# Predictions of a model fitted to DFT for real and hypothetical materials (not simulated directly)

| Formula | Space group | Case | Method | Remark | Result |
|---|---|---|---|---|---|
| Bi2Ge2Se5 | R3m, rhombohedral | - | ML-HSE06 hybrid DFT | - | predicted VBM–CBM gap 0.40 eV |
| W | - | Ba in dilute solid solution | ML-r2SCAN meta-GGA | - | heat of solution ΔH_sol from the pure element 7.27 eV |
| As(01-12)/1L-α-In2Se3 (octahedral In down) junction | - | - | ML-r2SCAN+rVV10 | - | unrelaxed work of adhesion 0.35 J m-2 |
| Rb2NaAsO4 | P-1 | - | ML-HSE06 hybrid DFT | - | predicted VBM–CBM gap 5.32 eV |
| Mn4CdB6Pt3O19 | Cmmm | - | ML-r2SCAN+U | - | electron effective mass 2.8 m_0 |
| Li3Fe2(VO4)3 | R-3, rhombohedral | absolute temperature 300 K | ML-r2SCAN+U | - | isotopically pure κph 3.09 W m-1 K-1 |
| HfIn4C4 | P-3m1 | (01-12) surface | ML-r2SCAN meta-GGA | - | E_vac − EF 4.06 eV |
| La25Zn6Si5Ni | P1, triclinic | (010) surface | ML-r2SCAN meta-GGA | - | E_vac − EF 2.76 eV |
| amorphous Ti80B20 oxide | - | - | ML-r2SCAN+rVV10 | a learned potential made the glass | density (d) 3.58 g cm⁻³ |
| intermetallic ScNi2Al | R-3m, rhombohedral | - | ML-r2SCAN meta-GGA | - | predicted VBM–CBM gap 0.00 eV |
| H-doped Al at 500 K | - | - | ML-r2SCAN meta-GGA | - | free energy of grain boundary segregation -0.20 eV |
| AlPSb (25% Sb)–In0.3125Al0.5Ga0.1875P heterointerface, pseudomorphic on GaAs(001) | - | - | ML-HSE06+SOC | this method failed a lab check | conduction band lineup (In0.3125Al0.5Ga0.1875P measured from AlP0.75Sb0.25) 0.17 eV |